Approximate values from a learned model (not calculations)

ML-r²SCAN+rVV10 run on C₁₃H₂₈Y₂O₁₃ (P1) finished: mean electron effective mass = 7.6 electron masses
ML-HSE06 run on NaV2O4 (Pmc21) finished: electronic permittivity = 6.07
ML-r²SCAN+rVV10 run on amorphous Sn₀.₄₄In₀.₃₇Zn₀.₁₉O₁.₆₂₅ (remark: a learned potential made the glass) finished: density = 6.59 g/cm³
ML-r²SCAN run on fcc indium metal, Mn at infinite dilution finished: heat of solution from its element = 0.36 eV